At the ML-r2SCAN+rVV10 level, Se66S17Ga9Ge8 glass (remark: a learned potential made the glass) shows a ΔEf of -0.13 eV/atom.